Predictions of a model fitted to DFT for possibly hypothetical materials.

When v_S migration in Ba2CrVS6 (barium chromium vanadium sulfide) (C2/m) (ion charge: -2, path: the easiest) is calculated with ML-r²SCAN on a learned potential's paths, the activation barrier for hopping is 0.62 eV. When V_Pr migration in alpha-praseodymium metaborate (ion charge: 2, path: the easiest) is calculated with ML-r²SCAN on a learned potential's paths, the activation barrier for hopping is 3.12 eV. When V_Cd migration in Cd8TeSe7 (F-43m) (ion charge: 2, path: the easiest) is calculated with ML-r²SCAN on a learned potential's paths, the activation barrier for hopping is 0.90 eV. We ran ML-r²SCAN on a learned potential's paths on titanium diffusing interstitially in Ti2ReRu intermetallic (P4/mmm) (path: the easiest) and found that its activation barrier for hopping is 0.46 eV. When V_O migration in Sr2Ge7O16 (R-3) (ion charge: -2, path: the easiest) is calculated with ML-HSE06 on a learned potential's paths, the activation barrier for hopping is 0.82 eV. We ran ML-r²SCAN on a learned potential's paths on V_Se migration in Y2AsSe (P6_3/mmc) (path: the easiest) and found that its activation barrier for hopping is 2.53 eV. We ran ML-r²SCAN on a learned potential's paths on V_Ir migration in LuGa12IrO19 (lutetium gallium iridium oxide) (P4_2mc) (ion charge: 3, path: the easiest) and found that its activation barrier for hopping is 2.59 eV. When V_Al migration in CoAlO3 (cobalt aluminum oxide) (R-3) (ion charge: 2, path: the easiest) is calculated with ML-HSE06 on a learned potential's paths, the activation barrier for hopping is 2.18 eV. When sulfur diffusing interstitially in Sr2Ca9Sn6As2S14 (Pm) (path: the easiest) is calculated with ML-HSE06 on a learned potential's paths, the activation barrier for hopping is 0.67 eV. We ran ML-r²SCAN on a learned potential's paths on strontium diffusing interstitially in Sr2Al intermetallic (P4_2nm) (path: the easiest) and found that its activation barrier for hopping is 0.12 eV. When fluorine diffusing interstitially in zinc fluoride (Fm-3m) (ion charge: -1, path: the easiest) is calculated with ML-r²SCAN on a learned potential's paths, the activation barrier for hopping is 0.20 eV. We ran ML-HSE06 on a learned potential's paths on V_Ra migration in RaSnO3 (radium tin oxide) (Pm-3m) (ion charge: 2, path: the easiest) and found that its activation barrier for hopping is 4.42 eV. When V_C migration in Mn2AlC (manganese aluminum carbide) (P-3m1) (path: the easiest) is calculated with ML-r²SCAN on a learned potential's paths, the activation barrier for hopping is 1.90 eV. We ran ML-r²SCAN on a learned potential's paths on Au migration by the interstitial mechanism in LaAu3Ga7 (R-3c) (path: the easiest) and found that its activation barrier for hopping is 0.51 eV. When V_Rb migration in RbBiHgTe3 (rubidium bismuth mercury telluride) (Cmcm) (ion charge: 1, path: the easiest) is calculated with ML-r²SCAN on a learned potential's paths, the activation barrier for hopping is 1.08 eV. When O migration by the interstitial mechanism in In2RuO6 (P42/mnm) (path: the easiest) is calculated with ML-r²SCAN on a learned potential's paths, the activation barrier for hopping is 0.79 eV. We ran ML-HSE06 on a learned potential's paths on V_Sr migration in Sr8CdGe2MoO14 (P2_1/c) (ion charge: 2, path: the easiest) and found that its activation barrier for hopping is 1.20 eV. When v_Si migration in vanadium disilicide (P6_422) (path: the easiest) is calculated with ML-r²SCAN on a learned potential's paths, the activation barrier for hopping is 0.51 eV. We ran ML-r²SCAN on a learned potential's paths on S migration by the interstitial mechanism in CdRa4S5 (R3m) (path: the easiest) and found that its activation barrier for hopping is 0.65 eV. When Si migration by the vacancy mechanism in La4InSi (P21/m) (path: the easiest) is calculated with ML-r²SCAN on a learned potential's paths, the activation barrier for hopping is 1.69 eV. We ran ML-r²SCAN on a learned potential's paths on zinc diffusing interstitially in C6Zn16N (Im-3m) (path: the easiest) and found that its activation barrier for hopping is 0.33 eV. When Ba migration by the vacancy mechanism in Ba5Nb4O15 (P-3c1) (charge: 2, path: the easiest) is calculated with ML-HSE06 on a learned potential's paths, the activation barrier for hopping is 0.84 eV. When Br migration by the vacancy mechanism in Sm3Si2Se8Br (C2/c) (charge: -1, path: the easiest) is calculated with ML-r²SCAN on a learned potential's paths, the activation barrier for hopping is 1.49 eV. We ran ML-r²SCAN on a learned potential's paths on titanium diffusing interstitially in MoTi2 intermetallic (I4/mmm) (path: the easiest) and found that its activation barrier for hopping is 0.20 eV.